Calculated results with some random noise added

Q: What does approximate HSE06 hybrid DFT give for a nearest-neighbor P_Ge–P_Ge pair in α-quartz germanium(IV) oxide (remark: the host may rearrange around P_Ge–P_Ge(0); the host may rearrange around P_Ge(-1))?
A: The E_bind (energy cost of separating the pair) for P_Ge (q = -1) + P_Ge (q = +1) → (P_Ge–P_Ge) (q = 0) is 0.77 eV.

Q: What does approximate HSE06 hybrid DFT give for a nearest-neighbor C_Al–La_Al pair in alpha-aluminum(III) oxide (No. 167) (remark: C_Al–La_Al(-3) has rearranged away from the named sites; the host may rearrange around C_Al(-3))?
A: The E_bind (energy cost of separating the pair) for C_Al (q = -3) + La_Al (q = 0) → (C_Al–La_Al) (q = -3) is 1.04 eV.

Task: estimate the approximate HSE06 hybrid DFT result for a nearest-neighbor Sr_Hf–Ta_Hf pair in monoclinic ordered Hf₀.₅Zr₀.₅O₂ (No. 7) (chemically ordered alloy) (remark: the host may rearrange around Sr_Hf–Ta_Hf(+2); the host may rearrange around Sr_Hf(+1)).
Answer: E_bind (energy cost of separating the pair) for Sr_Hf (q = +1) + Ta_Hf (q = +1) → (Sr_Hf–Ta_Hf) (q = +2) 0.32 eV

Task: estimate the approximate HSE06 hybrid DFT result for a nearest-neighbor F_O–Sn_Si pair in alpha-quartz silicon(IV) oxide.
Answer: E_bind (energy cost of separating the pair) for F_O (q = +1) + Sn_Si (q = 0) → (F_O–Sn_Si) (q = +1) 0.68 eV